Estimated by a model fitted to DFT

estimated HSE06 hybrid DFT gives C on Hf's site next to In on Hf's site in HfZrO4 (space group Pc) (an ordered alloy) (remark: shallow levels aren't counted) a (6-/5-) level's depth below the conduction band minimum of 0.02 eV.

estimated HSE06 hybrid DFT gives the W_Hf–P_O center in baddeleyite-type hafnia (remark: shallow levels aren't counted) a (+/5+) level relative to the valence band maximum of 1.82 eV.

surrogate HSE06 hybrid DFT predicts that the K_i–Cl_C center in 4H-silicon carbide has an Eb for neutral pair from neutral constituents (positive = bound) of 1.46 eV.

ML-HSE06 hybrid DFT gives P on N's site next to Sr on B's site in h-BN (space group P63/mmc) (remark: shallow levels aren't counted) a (+/3+) level relative to the valence band maximum of 0.82 eV.

ML-HSE06 hybrid DFT gives the Te_N–P_N center in wurtzite aluminum nitride (space group P6_3mc, No. 186) an Eb for neutral pair from neutral constituents (positive = bound) of 0.23 eV.

ML-predicted HSE06 hybrid DFT gives the Si_As–La_Ga center in zinc blende gallium arsenide an Eb for neutral pair from neutral constituents (positive = bound) of 0.17 eV.

ML-HSE06 hybrid DFT gives a defect pair of the N interstitial and Zn-site B in zinc-blende ZnTe (remark: shallow levels aren't counted) a (0/+) level relative to the valence band maximum of 0.05 eV.

ML-predicted HSE06 hybrid DFT predicts that the S_O–F_O center in low quartz (silica) has an Eb for neutral pair from neutral constituents (positive = bound) of 0.53 eV.

estimated HSE06 hybrid DFT gives the Zn_Mg–In_Mg center in B1 magnesium oxide an Eb for Fermi energy at the valence band edge (positive = bound) of -0.51 eV.

estimated HSE06 hybrid DFT predicts that the Mn_i–Sn_Zr center in monoclinic zirconium dioxide (space group P2_1/c, No. 14) (remark: shallow levels aren't counted) has a (-/0) level's depth below the conduction band minimum of 1.08 eV.

ML-estimated HSE06 hybrid DFT predicts that the O_i–Fe_Zn center in InGaZnO4 (IGZO) (space group P2/m, No. 10) (chemically ordered alloy) (remark: shallow levels aren't counted) has a (0/+) level relative to the valence band maximum of 1.96 eV.

estimated HSE06 hybrid DFT predicts that the F_i–Ta_Be center in wurtzite beryllium oxide (space group P6_3mc, No. 186) has an Eb for Fermi energy at the valence band edge (positive = bound) of -0.67 eV.